Estimates for ideal, clean interfaces

| compound | theory | remark | work of separation per unit area [J m⁻²] |
|---|---|---|---|
| Ru (101̄1) [P6₃/mmc]/Mo₅Si₃ (110) [I4/mcm] | ML-estimated r2SCAN+rVV10 | - | 5.41 |
| P63/mmc Cr2AlC(0001) on P63mc AlN(11-20) | ML-estimated r2SCAN+rVV10 | this method failed a lab check: work of separation | 2.84 |
| FePt (101) [P4/mmm]/Cu₂GeTe₃ (010) [Imm2] | ML-estimated r2SCAN+rVV10 | - | 1.56 |
| Er (0001) [P6₃/mmc]/RbTbSe₂ (101̄4) [R3̄m] | ML-estimated r2SCAN+rVV10 | this method failed a lab check: work of separation | 1.3 |
| Immm Nb3B4(001) on R-3m Sb(01-15) | ML-estimated r2SCAN+rVV10 | - | 2.71 |
| MoP (0001) [P6̄m2]/AgBr (100) [Fm3̄m] | ML-estimated r2SCAN+rVV10 | this method failed a lab check: work of separation | 2.05 |
| RbLuO₂ (0001) [R3̄m]/SrMg₂As₂ (0001) [P3̄m1] | ML-estimated r2SCAN+rVV10 | - | 0.26 |
| Fd-3m LiGa(110) on Fm-3m CoO(100) | ML-estimated r2SCAN+rVV10 | this method failed a lab check: work of separation | 0.92 |
| Pnma SrNbO3(100) on Fm-3m Cu(110) | ML-estimated r2SCAN+rVV10 | - | 1.85 |
| ZnSnP₂ (110) [I4̄2d]/BaSnO₃ (110) [Pm3̄m] | ML-estimated r2SCAN+rVV10 | - | 1.48 |
| Ca₂AsI (101̄4) [R3̄m]/ZnTe (100) [F4̄3m] | ML-estimated r2SCAN+rVV10 | - | 0.93 |
| I4/mcm Hf2Si(211) on Pm-3m AuZn(110) | ML-estimated r2SCAN+rVV10 | - | 3.04 |